Crystal	Space group	Theory	Bandwidth of hyperbolic dispersion [eV]
orthorhombic GaW2B2	Pmmn	ML-r2SCAN meta-GGA	0.001
Hf6MgTe2	P-62m	ML-r2SCAN meta-GGA	0.000
tetragonal Ir4Ta2Sc2LaSr	I4/mmm	ML-r2SCAN meta-GGA	0.000
rhombohedral Al7Zn2La3	R-3m	ML-r2SCAN meta-GGA	0.000